AlZnAgS₃ (space group Cm, No. 8)
functional: ML-r2SCAN
conduction-band polaron binding energy: 25 meV

LaAuCl2 (space group R-3m)
functional: ML-HSE06
estimated band-gap energy (incl. SOC): 3.06 eV